Calculated results with some random noise added

According to approximate r2SCAN meta-GGA, Al migration by the interstitial mechanism in SnO2 [P42/mnm] (rutile, charge +3) has a migration barrier along [0 0 1] of 0.39 eV.

At the approximate HSE06 hybrid DFT level, a Sn-on-Si substitution complexed with a C-on-O substitution (Sn_Si–C_O) in α-quartz silica shows a (0/1−) charge transition level above the VBM of 4.13 eV.

According to approximate HSE06 hybrid DFT, diffusion of interstitial Cu in θ-alumina (singly positive) has a migration barrier along [0 1 0] of 0.31 eV.

At the approximate HSE06 hybrid DFT level, Ga on Si's site next to Ge on Si's site in 4H-SiC [P63mc] shows a pairing energy (energy released on pairing) for Ga_Si[0] + Ge_Si[0] -> (Ga_Si-Ge_Si)[0] of 0.12 eV.

According to approximate HSE06 hybrid DFT, a N-vacancy complex (v_Ge–N_Ge) in germanium-I has a pairing energy (energy released on pairing) for EF at midgap of 2.11 eV.

According to approximate HSE06 hybrid DFT, an In-on-Ga substitution complexed with a Cd-on-Ga substitution (In_Ga–Cd_Ga) in hexagonal gallium nitride has a pairing energy (energy released on pairing) for EF at the CBM of -0.18 eV.

At the approximate HSE06 hybrid DFT level, a Fe-on-Ga substitution complexed with a Be-on-Ga substitution (Fe_Ga–Be_Ga) in β-gallium oxide [#12] shows a (0/1−) charge transition level above the VBM of 1.35 eV.

At the approximate HSE06 hybrid DFT level, a missing O atom complexed with an Y-on-Hf substitution (v_O–Y_Hf) in ordered Hf0.5Zr0.5O2 [#7] (an ordered alloy) shows a pairing energy (energy released on pairing) for neutral defects of 4.03 eV.

At the approximate HSE06 hybrid DFT level, a H interstitial defect complexed with a missing Hf atom (H_i–v_Hf) in m-hafnium oxide (remark: the host may rearrange around v_Hf–H_i(0); the host may rearrange around v_Hf(0)) shows a pairing energy (energy released on pairing) for neutral defects of 4.78 eV.

At the approximate r2SCAN meta-GGA level, diffusion of interstitial H in tetragonal zirconia (singly positive) shows a migration energy (Em) for three-dimensional transport of 0.5 eV.

At the approximate HSE06 hybrid DFT level, Li on Al's site next to interstitial H in wurtzite AlN [P63mc] shows a (0/1−) charge transition level above the VBM of 1.34 eV.

According to approximate HSE06 hybrid DFT, a missing B atom complexed with a C-on-B substitution (v_B–C_B) in hexagonal boron nitride has a (1−/2−) charge transition level above the VBM of 3.96 eV.

At the approximate HSE06 hybrid DFT level, an O interstitial defect complexed with a C-on-N substitution (O_i–C_N) in β-silicon nitride (remark: the host may rearrange around C_N–O_i(-3)) shows a (1−/3−) charge transition level below the CBM of 1.85 eV.

At the approximate HSE06 hybrid DFT level, an O-on-As substitution complexed with a Ga antisite on the As site (O_As–Ga_As) in zinc-blende gallium arsenide [#216] shows a pairing energy (energy released on pairing) for Ga_As[2−] + O_As[1+] -> (Ga_As-O_As)[1−] of 1.02 eV.

At the approximate HSE06 hybrid DFT level, a C vacancy (v_C) in cubic diamond (carbon) shows a (0/1−) charge transition level above the VBM of 2.46 eV.

According to approximate r2SCAN meta-GGA, diffusion of interstitial Pt in rutile titanium dioxide (doubly positive) has a migration barrier along [0 0 1] of 1.58 eV.